| Formula | Method | Remark | Work of adhesion (Wad) [J m⁻²] |
|---|---|---|---|
| bilayer of Au2Te3O10 | ML-r²SCAN+rVV10 | this method failed a lab check | 0.583 |
| bilayer V2As5 (space group 15) | ML-r²SCAN+rVV10 | this method failed a lab check | 0.425 |